Estimated by a model fitted to DFT

Crystal & Symmetry & Case & Theory & Remark & Result \\
\hline
HfO2 & Pca21 & Si on Hf's site next to interstitial Fe & ML-predicted HSE06 hybrid DFT & shallow levels aren't counted & transition level below conduction band (+4/+3) 5.14 eV \\
Si & - & Pt_Si–Ag_Si & ML-estimated HSE06 hybrid DFT & shallow levels aren't counted & transition level below conduction band (0/-1) 0.52 eV \\
wurtzite AlN & P63mc & interstitial N next to interstitial Ni & estimated HSE06 hybrid DFT & shallow levels aren't counted & transition level below conduction band (-1/-3) 0.61 eV \\
zinc-blende GaAs & F-43m & Mo on Ga's site next to interstitial H & ML-estimated HSE06 hybrid DFT & shallow levels aren't counted & transition level below conduction band (0/-1) 0.18 eV \\